Learned estimates of DFT results.

Within ML-r2SCAN, O in Cu at 500 K is found to have a Gibbs energy of GB segregation of -0.87 eV.

Within ML-r2SCAN+rVV10, amorphous Hf<sub>0.93</sub>Nb<sub>0.07</sub>O<sub>x</sub> (remark: a learned potential made the glass) is found to have an E of 147 GPa.